# Surrogate-model predictions for possibly hypothetical materials

[ML-r²SCAN+rVV10] Cu (111)/ML PdSe2 contact: unrelaxed work of adhesion = 1.9 J/m^2
[ML-r²SCAN+rVV10] monolayer ZrS3 on CoSi2(111): unrelaxed work of adhesion = 0.3 J/m^2
[ML-r²SCAN+rVV10] Ti (10-10)/ML α-In2Se3 (tetrahedral In down) contact: unrelaxed work of adhesion = 6.3 J/m^2
[ML-r²SCAN+rVV10] monolayer WS2 on Mg(0001): unrelaxed work of adhesion = 0.5 J/m^2
[ML-r²SCAN+rVV10] monolayer BiOCl on TaSe2: unrelaxed work of adhesion = 0.2 J/m^2
[ML-r²SCAN+rVV10] monolayer GaTe on Ti2CCl2: unrelaxed work of adhesion = 0.2 J/m^2
[ML-r²SCAN+rVV10] ZrC (100)/ML Bi2Te3 contact: unrelaxed work of adhesion = 0.5 J/m^2
[ML-r²SCAN+rVV10] monolayer BiOCl on IrO2(110): unrelaxed work of adhesion = 0.8 J/m^2
[ML-r²SCAN+rVV10] Sb (01-12)/ML GeS contact: unrelaxed work of adhesion = 0.4 J/m^2
[ML-r²SCAN+rVV10] Zr (0001)/ML Sb2Te3 contact: unrelaxed work of adhesion = 3.9 J/m^2
[ML-r²SCAN+rVV10] TaS2/ML MoSe2 contact: unrelaxed work of adhesion = 0.4 J/m^2
[ML-r²SCAN+rVV10] VN (100)/ML GaTe contact: unrelaxed work of adhesion = 0.4 J/m^2
[ML-r²SCAN+rVV10] Cu (111)/ML GeS contact: unrelaxed work of adhesion = 1.1 J/m^2
[ML-r²SCAN+rVV10] Td-WTe2/ML PdSe2 contact: unrelaxed work of adhesion = 0.3 J/m^2
[ML-r²SCAN+rVV10] AuIn2 (111)/ML BiOI contact: unrelaxed work of adhesion = 0.3 J/m^2
[ML-r²SCAN+rVV10] monolayer phosphorene on As(0001): unrelaxed work of adhesion = 0.3 J/m^2